{"formula": "SbNb deposited on a-SiO2", "xc": "ML-DFT-r2SCAN", "remark": "a learned potential made the glass", "work of separation W_sep without relaxation [J m-2]": 0.07}
{"formula": "MoSiSe4", "sg": "P-3m1", "case": "(20-21) surface", "xc": "ML-RPBE", "Ead of H using RPBE [eV]": -0.12}
{"formula": "GeIr3S6", "sg": "P63/m", "xc": "ML-DFT-r2SCAN", "remark": "without LO-TO splitting", "highest Γ-point phonon frequency [cm^-1]": 413}
{"formula": "CaZrO3/K0.5Ag0.5Nb0.75Sb0.25O3 heterojunction, coherently strained to (001)-oriented PrScO3", "xc": "an ML model of a dielectric-dependent hybrid + spin-orbit coupling", "remark": "this method failed a lab check", "conduction band offset of K0.5Ag0.5Nb0.75Sb0.25O3 with respect to CaZrO3 [eV]": -2.65}